Task: estimate the ML-r2SCAN+U result for Fe17GaO24 (space group Imm2, no. 44).
Answer: estimated band-gap energy 0.46 eV

Q: What does ML-r2SCAN+rVV10 with HSE06 band edges give for single-layer arsenene on a Nb(110) electrode (remark: this method failed a lab check)?
A: The n-type Schottky barrier is 0.86 eV.

Q: What does ML-r2SCAN+rVV10 give for NaAcOBr2 (space group P4/nmm, no. 129)?
A: The m_e* is 0.48 m_0.

Q: What does ML-r²SCAN give for ScIn3O3 (space group C2/m, no. 12)?
A: The rigidity modulus is 24.2 GPa.

Task: estimate the ML model of a dielectric-dependent hybrid with spin–orbit coupling result for β-Ga2O3/β-AlGaO3 on β-AlIn0.5Ga0.5O3(−201) (remark: this method failed a lab check).
Answer: E_v(first layer) - E_v(second layer) 0.16 eV

Task: estimate the ML-r²SCAN result for CaNiRu (space group Imma, no. 74).
Answer: rigidity modulus 49 GPa

Task: estimate the ML-r²SCAN result for InAgOS (space group P21, no. 4).
Answer: high-frequency dielectric constant 6.35

Task: estimate the ML-r²SCAN result for CsIF6 (space group R-3, no. 148).
Answer: m_h 16.3 m_0

Task: estimate the ML-r²SCAN result for Al2Te3 (space group R-3c, no. 167).
Answer: total (electronic + ionic) dielectric constant 21.3

Q: What does ML-r2SCAN+rVV10 give for the (310) surface of ZrTi2O (space group Cmmm)?
A: The specific surface energy is 2.31 J/m².

Task: estimate the ML-r2SCAN+rVV10 result for ZrC(100) (Fm-3m)/In2Ge2O7(010) (C2/m), fit 2 (remark: this method failed a lab check).
Answer: ideal work of separation (W_sep) 1.62 J/m²

Task: estimate the ML-r2SCAN+rVV10 result for Au(111) on TiAl-ended Ti3AlN(001) (antiperovskite structure) (remark: this method failed a lab check).
Answer: separation work 3.37 J/m²

Task: estimate the ML-HSE06 with spin–orbit coupling result for the GaSb0.5625As0.4375/Al0.375In0.625As interface grown on InP(110) (remark: this method failed a lab check).
Answer: E_v(first layer) - E_v(second layer) 0.60 eV

Q: What does an ML model of the study of a defect (r2SCAN+rVV10, against HSE06's band edges) give for S replacing N in ZnSiN2 (space group Pna21, no. 33) (remark: further charges may be stable)?
A: The defect formation energy at mid-gap under the most favorable growth conditions is 2.40 eV.

Task: estimate the ML-HSE result for RbCO3 (space group P-1).
Answer: high-frequency dielectric constant 2.17

Task: estimate the ML model of a learned potential result for amorphous Al18Sb19Te56S7 (at.%).
Answer: density ρ 5.12 g/cc

Task: estimate the ML-HSE result for Y2Zn12Cd3CO20 (space group P-1, no. 2).
Answer: estimated band-gap energy 2.63 eV

Task: estimate the ML-r²SCAN result for Pt9AlIn2 (space group P4/mmm, no. 123).
Answer: ΔH_f -0.53 eV atom⁻¹

Q: What does ML-r²SCAN give for As/Te site exchange in As2Te3O11 (space group P-6m2, no. 187) (charge: 0)?
A: The defect formation energy E_form of a closely spaced antisite pair is 1.09 eV.

Task: estimate the ML-r2SCAN+D3 result for amorphous Ga20Sb27S53 (at.%) (remark: a learned potential made the glass).
Answer: energy of formation -0.40 eV atom⁻¹

Task: estimate the ML-HSE result for Zn vacancy in MgZn2O3 (space group Imm2) (remark: further charges may be stable).
Answer: (0/−) charge transition level above the VBM 1.02 eV

Q: What does ML-r²SCAN give for Li2YbNb2O7 (space group Imm2)?
A: The estimated band-gap energy is 0.00 eV.

Task: estimate the ML-r2SCAN, quasi-harmonic to first order result for Th3SnO8 (space group P2/c, no. 13).
Answer: α_V/3 at 300 K (r2SCAN) 7.0 ×10⁻⁶ K⁻¹

Task: estimate the ML-r2SCAN+rVV10 result for amorphous Zr53Al23Ba13Y11 oxide (remark: a learned potential made the glass).
Answer: Young's modulus 111 GPa